Machine-learning estimates, not calculations

Formula & Method & Remark & Result \\
\hline
LaGa$_{2}$ (10$\bar{1}$2)/ZrRu (100) & ML-estimated r²SCAN+rVV10 & - & work per unit area to separate the interface into two free surfaces 3.57 J m-2 \\
Cu$_{3}$Sn (001)/TbHg (110) & ML-estimated r²SCAN+rVV10 & - & work per unit area to separate the interface into two free surfaces 2.03 J m-2 \\
VNi$_{3}$ (112)/BaGeF$_{6}$ (01$\bar{1}$2) & ML-estimated r²SCAN+rVV10 & this method failed a lab check: work of separation & work per unit area to separate the interface into two free surfaces 0.75 J m-2 \\
HgCdO$_{2}$ (11$\bar{1}$)/BeSiN$_{2}$ (010) & ML-estimated r²SCAN+rVV10 & - & work per unit area to separate the interface into two free surfaces 2.13 J m-2 \\
Y(0001) on Zr-ended SrZrO3(010) (orthorhombic perovskite structure) & ML-estimated r²SCAN+rVV10 & this method failed a lab check: a work of adhesion's change between two substrates & reversible work per unit area to separate the interface into two free surfaces 1.88 J m-2 \\
VIr$_{3}$ (110)/Bi$_{2}$In$_{4}$S$_{9}$ (100) & ML-estimated r²SCAN+rVV10 & this method failed a lab check: work of separation & work per unit area to separate the interface into two free surfaces 1.76 J m-2 \\
Sr$_{3}$V$_{2}$O$_{8}$ (0001)/NaBiO$_{3}$ (0001) & ML-estimated r²SCAN+rVV10 & - & work per unit area to separate the interface into two free surfaces 1.34 J m-2 \\
HoRh (110)/Sr$_{2}$SnS$_{4}$ (100) & ML-estimated r²SCAN+rVV10 & this method failed a lab check: work of separation & work per unit area to separate the interface into two free surfaces 1.52 J m-2 \\